ML estimates for possibly hypothetical materials:

1. Zn0.25Cd0.5Mg0.25S/Al0.125Ga0.875As0.625Sb0.375 heterojunction, coherently strained to (001)-oriented In0.25Al0.75Sb: ML-HSE06+SOC (remark: this method failed a lab check) conduction-band edge of Al0.125Ga0.875As0.625Sb0.375 above that of Zn0.25Cd0.5Mg0.25S -0.12 eV
2. Hg0.5Zn0.5S0.3125Te0.6875/ZnS on ZnTe(001): ML-HSE06+SOC (remark: this method failed a lab check) conduction-band edge of ZnS above that of Hg0.5Zn0.5S0.3125Te0.6875 0.56 eV
3. Al0.25Ga0.75N/Mg0.0625Cd0.25Zn0.6875O on ZnO(0001): ML-HSE06+SOC (remark: this method failed a lab check) conduction-band edge of Mg0.0625Cd0.25Zn0.6875O above that of Al0.25Ga0.75N -1.06 eV
4. AlGaP (81.25% Al)/GaAsP (93.75% P) heterojunction, coherently strained to (001)-oriented GaAs: ML-HSE06+SOC (remark: this method failed a lab check) conduction-band edge of GaAs0.0625P0.9375 above that of Al0.8125Ga0.1875P 0.27 eV
5. In0.375Al0.1875Ga0.4375As/Al0.75Ga0.25As0.875Sb0.125 on GaAs(110): ML-HSE06+SOC (remark: this method failed a lab check) conduction-band edge of Al0.75Ga0.25As0.875Sb0.125 above that of In0.375Al0.1875Ga0.4375As 0.20 eV
6. SiGe (53.125% Ge)/SiGe (96.875% Ge) heterojunction, coherently strained to (001)-oriented Si0.5Ge0.5: ML-HSE06+SOC (remark: this method failed a lab check) conduction-band edge of Si0.03125Ge0.96875 above that of Si0.46875Ge0.53125 0.21 eV
7. InGaSb (50% In)/AlP heterojunction, coherently strained to (001)-oriented In0.1875Al0.8125Sb: ML-HSE06+SOC (remark: this method failed a lab check) conduction-band edge of AlP above that of In0.5Ga0.5Sb -0.42 eV
8. In0.1875Ga0.8125As0.625P0.375/GaAs on Ge(110): ML-HSE06+SOC (remark: this method failed a lab check) conduction-band edge of GaAs above that of In0.1875Ga0.8125As0.625P0.375 -0.02 eV
9. AlAs/In0.5Ga0.5As0.3125P0.6875 heterojunction, coherently strained to (110)-oriented Ge: ML-HSE06+SOC (remark: this method failed a lab check) conduction-band edge of In0.5Ga0.5As0.3125P0.6875 above that of AlAs -0.06 eV
10. GeSn (3.125% Sn)/Si heterojunction, coherently strained to (001)-oriented Si0.75Ge0.25: ML-HSE06+SOC (remark: this method failed a lab check) conduction-band edge of Si above that of Ge0.96875Sn0.03125 -0.53 eV
11. In0.3125Al0.4375Ga0.25P/AlAs0.875P0.125 on GaAs(001): ML-HSE06+SOC (remark: this method failed a lab check) conduction-band edge of AlAs0.875P0.125 above that of In0.3125Al0.4375Ga0.25P -0.03 eV
12. AlAsP (68.75% P)/Ge heterojunction, coherently strained to (001)-oriented Si: ML-HSE06+SOC (remark: this method failed a lab check) conduction-band edge of Ge above that of AlAs0.3125P0.6875 0.44 eV
13. In0.0625Al0.625Ga0.3125As/Si0.75Ge0.21875Sn0.03125 heterojunction, coherently strained to (110)-oriented Ge: ML-HSE06+SOC (remark: this method failed a lab check) conduction-band edge of Si0.75Ge0.21875Sn0.03125 above that of In0.0625Al0.625Ga0.3125As -0.46 eV
14. Al0.1875Ga0.8125N/Mg0.125Cd0.125Zn0.75O on GaN(0001): ML-HSE06+SOC (remark: this method failed a lab check) conduction-band edge of Mg0.125Cd0.125Zn0.75O above that of Al0.1875Ga0.8125N -0.76 eV
15. GaAs0.4375P0.5625/Al0.3125Ga0.6875As on GaAs(001): ML-HSE06+SOC (remark: this method failed a lab check) conduction-band edge of Al0.3125Ga0.6875As above that of GaAs0.4375P0.5625 -0.01 eV
16. In0.5Al0.5As0.8125Sb0.1875/AlAsSb (50% Sb) heterojunction, coherently strained to (001)-oriented GaAs: ML-HSE06+SOC (remark: this method failed a lab check) conduction-band edge of AlAs0.5Sb0.5 above that of In0.5Al0.5As0.8125Sb0.1875 0.01 eV